Estimated by a model fitted to DFT

Within estimated HSE06, the tin–phosphorus complex (SnIn–PO) in bixbyite diindium trioxide is found to have a binding energy Eb for (P_O–Sn_In)^{4+} formed from P_O^{3+} + Sn_In^{+} (positive means attraction) of -0.91 eV.
The lithium–silicon complex (Li_i–Si_Ga) in ZB gallium monoarsenide was studied in ML-estimated HSE06, where its binding energy Eb for Fermi energy at the valence band edge (positive means attraction) equals -0.38 eV.
The zinc–sodium complex (ZnGa–NaGa) in beta-gallium sesquioxide was studied in ML-estimated HSE06, where its binding energy Eb for (Na_Ga–Zn_Ga)^{-} formed from Na_Ga^{0} + Zn_Ga^{-} (positive means attraction) equals 0.46 eV.
The zirconium–scandium complex (ZrAl–ScAl) in 2H-aluminium nitride was studied in ML-HSE06, where its binding energy Eb for (Sc_Al–Zr_Al)^{0} formed from Sc_Al^{0} + Zr_Al^{0} (positive means attraction) equals 0.35 eV.
Within surrogate HSE06, the fluorine–arsenic complex (FC–AsC) in 4H-carborundum is found to have a binding energy Eb for (As_C–F_C)^{0} formed from As_C^{+} + F_C^{-} (positive means attraction) of 1.71 eV.
The nickel–palladium complex (Ni_i–Pd_Si) in zinc-blende Si0.5Ge0.5 (F-43m) (ordered arrangement of the alloy atoms) was studied in ML-estimated HSE06, where its binding energy Eb for neutral defects (positive means attraction) equals 0.48 eV.
Within estimated HSE06, Se on O's site next to Sn on Si's site in α-quartz SiO2 (P3221) is found to have a binding energy Eb for (Se_O–Sn_Si)^{-} formed from Se_O^{0} + Sn_Si^{-} (positive means attraction) of 0.78 eV.
Within surrogate HSE06, the nitrogen–calcium complex (N_i–Ca_Ga) in α-gallium mononitride is found to have a binding energy Eb for (Ca_Ga–N_i)^{-} formed from Ca_Ga^{-} + N_i^{0} (positive means attraction) of 0.42 eV.
Within ML-predicted HSE06, the zinc–lithium complex (Zn_i–Li_Zn) in wurtzite zinc monoxide is found to have a binding energy Eb for (Li_Zn–Zn_i)^{+} formed from Li_Zn^{-} + Zn_i^{2+} (positive means attraction) of 2.31 eV.
Within ML-estimated HSE06, the beryllium–silver complex (BeSi–AgSi) in beta-trisilicon tetranitride is found to have a binding energy Eb for neutral defects (positive means attraction) of 1.35 eV.
Cu on Hf's site next to Nb on Hf's site in monoclinic HfO2 (P21/c) was studied in ML-predicted HSE06, where its binding energy Eb for neutral defects (positive means attraction) equals 3.3 eV.
F on O's site next to interstitial Fe in alpha-quartz GeO2 (P3121) was studied in ML-estimated HSE06, where its binding energy Eb for Fermi level at the host's own trapped hole's level (positive means attraction) equals -1.23 eV.